| Compound | Symmetry | Functional | Result |
|---|---|---|---|
| LaC$_{2}$BrO$_{6}$ | C2/c | ML-HSE06 hybrid DFT | optical dielectric constant 2.92 |
| Li8PdO6 | Cmc21 | ML-r2SCAN meta-GGA | optical dielectric constant 3.92 |
| Ti$_{2}$Mg$_{3}$O$_{7}$ | Pnma | ML-r2SCAN meta-GGA | high-frequency dielectric constant ε$_{∞}$ (r2SCAN) 4.51 |
| Mg3Ag5Sn2Bi5S17 | P1 | ML-r2SCAN meta-GGA | high-frequency dielectric constant ε$_{∞}$ (r2SCAN) 7.84 |
| Ni4V2O9 | P-3c1 | ML-HSE06 hybrid DFT | optical dielectric constant 6.30 |
| magnesium hexafluorostannate | R-3 | ML-HSE06 hybrid DFT | optical dielectric constant 1.99 |
| copper divanadate | C2/m | ML-HSE06 hybrid DFT | optical dielectric constant 4.38 |
| Si$_{3}$As$_{2}$S$_{3}$ | Imm2 | ML-r2SCAN meta-GGA | optical dielectric constant 6.88 |
| calcium squarate | I4/mcm | ML-r2SCAN meta-GGA | optical dielectric constant 3.20 |
| strontium nickel niobate | P-3m1 | ML-r²SCAN+U and HSE06 | optical dielectric constant 4.38 |
| Sr4Ge2SeS7 | P21/m | ML-r²SCANh | optical dielectric constant 4.68 |
| V$_{2}$RbCsTe$_{3}$Se$_{3}$ | P2$_{1}$/c | ML-r2SCAN meta-GGA | high-frequency dielectric constant ε$_{∞}$ (r2SCAN) 7.83 |
| Li$_{2}$KPS$_{4}$ | I-42m | ML-r2SCAN meta-GGA | high-frequency dielectric constant ε$_{∞}$ (r2SCAN) 3.81 |
| GaMg$_{2}$CuS$_{4}$ | I-42m | ML-HSE06 hybrid DFT | optical dielectric constant 4.81 |
| Mg4SrSe5 | P3m1 | ML-r2SCAN meta-GGA | high-frequency dielectric constant ε$_{∞}$ (r2SCAN) 4.34 |
| AlInCaF$_{6}$ | P312 | ML-r2SCAN meta-GGA | optical dielectric constant 2.34 |